Estimates for ideal, clean interfaces

hexagonal Tc (10-10)/cubic CdS (110) / ML-estimated r²SCAN+rVV10 (remark: this method failed a lab check: work of separation) / W_sep 2.01 J/m2
A15 Nb3Au (100)/rhombohedral KErS2 (10-14) / ML-estimated r²SCAN+rVV10 (remark: this method failed a lab check: work of separation) / W_sep 1.34 J/m2
Pa-3 PdSb2(110) on P42/mnm MgF2(110) / ML-estimated r²SCAN+rVV10 (remark: this method failed a lab check: work of separation) / W_sep 0.53 J/m2
Pmmn Cu3Sn(100) on Im-3m W(110) / ML-estimated r²SCAN+rVV10 / W_sep 3.79 J/m2
P6/mmm YB2(10-11) on Cmmm Ta5B6(010) / ML-estimated r²SCAN+rVV10 / W_sep 3.85 J/m2
cubic MgS (100)/monoclinic ZrO2 (110) / ML-estimated r²SCAN+rVV10 / W_sep 1.38 J/m2
Ba(110) on Al-ended Ti3AlC2(0001) (312 MAX structure) / ML-estimated r²SCAN+rVV10 (remark: this method has passed no lab check, and failed one on pairs that react) / W_sep 1.6 J/m2
P4/mmm TiAl(101) on I4/mcm TiSb2(110) / ML-estimated r²SCAN+rVV10 / W_sep 2.69 J/m2
Pm-3m Cu3Au(100) on P63/mmc Sr(10-10) / ML-estimated r²SCAN+rVV10 / W_sep 2.13 J/m2
fcc Cu (111)/cubic CdF2 (110) / ML-estimated r²SCAN+rVV10 (remark: this method failed a lab check: work of separation) / W_sep 1.01 J/m2
I-43d Y2C3(110) on R-3m KYS2(10-14) / ML-estimated r²SCAN+rVV10 (remark: this method failed a lab check: work of separation) / W_sep 1.08 J/m2
tetragonal Sr2Nb5O9 (001)/tetragonal InGaSb2 (001) [zincblende (100)] / ML-estimated r²SCAN+rVV10 (remark: this method failed a lab check: work of separation) / W_sep 1.08 J/m2
I4/mcm CuAl2(211) on Fm-3m ErSb(100) / ML-estimated r²SCAN+rVV10 / W_sep 1.42 J/m2
fluorite-type PtIn2 (110)/cubic Ir3Ge7 (110) / ML-estimated r²SCAN+rVV10 / W_sep 2.25 J/m2
rock-salt InTe (100)/fcc Cu (111) / ML-estimated r²SCAN+rVV10 / W_sep 1.49 J/m2
hexagonal MnSb (10-10)/orthorhombic CaTi2O4 (010) / ML-estimated r²SCAN+rVV10 / W_sep 1.2 J/m2
cubic ScPt3 (110)/orthorhombic Sr3Sn2O7 (100) / ML-estimated r²SCAN+rVV10 (remark: this method failed a lab check: work of separation) / W_sep 1.25 J/m2
antifluorite Rh2P (100)/hexagonal Ru (0001) / ML-estimated r²SCAN+rVV10 / W_sep 4.92 J/m2
Pd (001)/Si2N2O (110) / ML-estimated r²SCAN+rVV10 (remark: this method failed its lab check) / W_sep 1.99 J/m2
tetragonal Nb3Si2 (110)/orthorhombic Ag2GeO3 (001) / ML-estimated r²SCAN+rVV10 (remark: this method failed a lab check: work of separation) / W_sep 3.29 J/m2
Fm-3m LaS(100) on R-3m CaCN2(01-12) / ML-estimated r²SCAN+rVV10 (remark: this method failed a lab check: work of separation) / W_sep 0.72 J/m2
Pm-3m ScAl3(111) on P21/m HfTe3(001) / ML-estimated r²SCAN+rVV10 / W_sep 0.94 J/m2
SiC (110) (F-43m)/pyrochlore La2Zr2O7 (110) / ML-estimated r²SCAN+rVV10 / W_sep 1.32 J/m2
Pm-3m SrMg(110) on Pm-3m LaSn3(110) / ML-estimated r²SCAN+rVV10 / W_sep 1.52 J/m2
monoclinic Hf2Te (100)/tetragonal Mn2Au (001) / ML-estimated r²SCAN+rVV10 / W_sep 2.18 J/m2
cubic RhSi (100)/cubic Ba3SnO (100) / ML-estimated r²SCAN+rVV10 / W_sep 1.78 J/m2
tetragonal InGaAs2 (100) [zincblende (110)]/orthorhombic LaYO3 (001) / ML-estimated r²SCAN+rVV10 / W_sep 1.47 J/m2
tetragonal Hf5Te4 (100)/anti-ThCr2Si2-type Gd2BiO2 (001) / ML-estimated r²SCAN+rVV10 / W_sep 1.5 J/m2
fcc Co (100)/ferroelectric orthorhombic ZrO2 (100) / ML-estimated r²SCAN+rVV10 (remark: this method failed a lab check: work of separation) / W_sep 1.82 J/m2
Fm-3m PbTe(100) on Fm-3m CdF2(111) / ML-estimated r²SCAN+rVV10 / W_sep 0.45 J/m2
hexagonal Ru (10-10)/orthorhombic Cr3C2 (001) / ML-estimated r²SCAN+rVV10 / W_sep 5.75 J/m2
cubic YZn (110)/cubic NiAl (110) / ML-estimated r²SCAN+rVV10 / W_sep 2.77 J/m2